* NbIrS4 (space group Pmn21): ML-HSE predicted band gap 0.90 eV